ML estimates for known or invented materials (not calculations):

ML-r2SCAN+rVV10 gives TiIr₃(100) grown on Sr₃Sn₂O₇(100) an interfacial dipole shift of 3.7 eV.
ML-r2SCAN+rVV10 gives rhombohedral Al₂O₃(011̄2) grown on K₂Se(110) an interfacial dipole shift of 1.3 eV.
ML-r2SCAN+rVV10 gives BiCuS₂(100) grown on tetragonal HfO₂(100) an interfacial dipole shift of 0.7 eV.
ML-r2SCAN+rVV10 gives Co₂FeAl(100) grown on Cu₂CdSiSe₄(110), lattice match 2 an interfacial dipole shift of -0.3 eV.
ML-r2SCAN+rVV10 predicts that Bi₄Si₃O₁₂(110) grown on KLaTe₂(101̄4) has an interfacial dipole shift of 0.1 eV.
ML-r2SCAN+rVV10 predicts that F-43m ZnS(110) on P-3m1 Li2CeN2(0001) has an interfacial dipole shift of 2.4 eV.
ML-r2SCAN+rVV10 predicts that Al(100) grown on GdAlO₃(110) has an interfacial dipole shift of 1.3 eV.
ML-r2SCAN+rVV10 predicts that Mo₅Si₃(110) grown on monoclinic BiVO₄(111̄), lattice match 2 has an interfacial dipole shift of 0.6 eV.
ML-r2SCAN+rVV10 gives Ti₂InN(0001) grown on SrSnO₃(001), lattice match 2 an interfacial dipole shift of 1.1 eV.
ML-r2SCAN+rVV10 gives Fm-3m CaF2(110) on Ia-3 Lu2O3(110) an interfacial dipole shift of -0.3 eV.
ML-r2SCAN+rVV10 predicts that SrIn₂O₄(001) grown on MgSb₂O₆(100) has an interfacial dipole shift of -1.9 eV.
ML-r2SCAN+rVV10 predicts that Sb₂Te(0001) grown on TlF(100) has an interfacial dipole shift of 0.2 eV.
ML-r2SCAN+rVV10 predicts that Li₂Se(111) grown on MgB₄(100) has an interfacial dipole shift of -1.0 eV.
ML-r2SCAN+rVV10 gives MgGeN₂(100) grown on ZnO₂H₂(101) an interfacial dipole shift of 0.4 eV.
ML-r2SCAN+rVV10 predicts that La₄O₄Se₃(100) grown on NaHF₂(112̄0) has an interfacial dipole shift of 0.4 eV.
ML-r2SCAN+rVV10 gives NiSi(001) grown on AgAlS₂(101) an interfacial dipole shift of -0.4 eV.